Values estimated by a neural network for materials that may not exist (not simulated directly):

[ML-RPBE] BiLaTe3 (10-1) surface in P2_1/m: CO adsorption energy (RPBE) = -0.22 eV
[ML-r²SCAN+rVV10] K4HfTe4 in P42/nmc, temperature: 300: isotopically pure average lattice thermal conductivity at 300 K (r2SCAN, BTE) = 0.47 W/mK
[ML-DFT-r2SCAN] LiC6H4O3N·H2O in P2_1/c: formation enthalpy = -0.61 eV/atom
[ML-DFT-r2SCAN] Co2N3W in Cm: modulus of rigidity = 45.9 GPa
[ML-r²SCAN with hybrid band edges] a-La0.6Ba0.4O1.3/InAlAs2 stack (remark: a learned potential made the glass; this method failed a lab check): barrier height for electrons going from the semiconductor to the insulator = 1.39 eV
[ML-DFT-r2SCAN] AlLiS3Zn in Cc: total (electronic + ionic) dielectric constant = 7.3
[ML-HSE06 with spin–orbit coupling] InP/InxGa1−xP (x = 0.3125) heterojunction on a (001) InP substrate (remark: this method failed a lab check): barrier height for electrons going from the first layer to the second layer = 0.20 eV
[ML-r²SCAN+rVV10] NbRu2Zr (331) surface in Fm-3m: E_vac − EF = 3.98 eV
[ML-r²SCAN+rVV10] Ag2AlGaS4 in I-4 (remark: without LO-TO splitting): highest optical phonon frequency at Γ = 432 cm-1
[ML-r²SCAN+rVV10] amorphous Si63Al19Ni18 oxide (remark: a learned potential made the glass): mass density = 2.63 g/cm³
[ML-r²SCAN+rVV10] In5SiTe6 in C2/m: predicted band gap Eg = 0.00 eV
[ML-r²SCAN+rVV10] NbAs(001) with a CoPt(101) overlayer (remark: this method failed a lab check): separation work = 4.56 J/m2
[ML-DFT-PBEsol] Co3Pd in Fm-3m: electron-phonon resistivity at 300 K = 3.17 μΩ cm
[ML-DFT-HSE06] CeNa2S3 in C2/m, P dopant on a S site (remark: further charges may be stable): acceptor ionization energy (0/-) = 1.32 eV
[an ML model of the study of a defect (r²SCAN+rVV10, against HSE06's band edges)] F2ORa8Sb4 in I4/mmm, Rh interstitial defect (remark: further charges may be stable): formation energy of the defect with the Fermi level at mid-gap, under growth conditions that favour it = 1.39 eV
[ML-r²SCAN and r²SCAN+rVV10] Sn4Ge2Se10S in P-1: high-frequency dielectric constant = 8.2